Surrogate-model predictions for possibly hypothetical materials (not simulated directly):

crystal  space group  case  theory  remark  result
Ba5Sb3F  I4/mcm  at 300 K  ML-r2SCAN+rVV10  -  isotope-pure lattice thermal conductivity (LTC) 0.6 W/(m K)
Pnma LaBO3(100) on I4/mmm Ba2ZrS4(101)  -  -  ML-r2SCAN+rVV10  this method failed a lab check  separation work 1.0 J m-2
beryllium telluride (BeTe)  P63mc, no. 186  iodine dopant on a tellurium site  ML-r2SCAN with HSE06 band edges  further charges may be stable  (1+/0) CTL above the VBM 2.6 eV
C16H14N4  P-1, no. 2  -  ML-r2SCAN, quasi-harmonic to first order  -  r2SCAN-calculated average linear thermal expansivity at room temperature 22 10⁻⁶/K